Learned estimates of DFT results for real and hypothetical materials (not first-principles results)

[ML-r²SCAN+rVV10] MnNi4 (space group Cmmm): predicted band gap = 0.00 eV
[ML-r2SCAN] La2CoCaAu (space group Cmcm): predicted band gap = 0.00 eV
[ML-r2SCAN] PdAu2 (space group I4/mmm): predicted band gap = 0.00 eV
[ML-r2SCAN] Na2ThPuF8 (space group I-4m2): predicted band gap = 0.46 eV
[ML-r2SCAN] Mo15Ru (space group Pm-3m): predicted band gap = 0.00 eV
[ML-r2SCAN] Fe4Rh3Bi (space group Im-3m): predicted band gap = 0.00 eV
[ML-r2SCAN] Rb3Zn2AsO6 (space group C2/m): predicted band gap = 2.48 eV
[ML-r2SCAN] Sr3YAg4 (space group P4/mmm): predicted band gap = 0.00 eV
[ML-LDA] Zr15Cu4IrPt6W4 (space group Amm2): predicted band gap = 0.00 eV
[ML-r²SCANh] Ga7Nb8ScO32 (space group Cm): predicted band gap = 4.93 eV
[ML-r2SCAN] Nb2Cr (space group I4/mmm): predicted band gap = 0.00 eV
[ML-r2SCAN] Be12Cr5Co3Si5 (space group I-43m): predicted band gap = 0.00 eV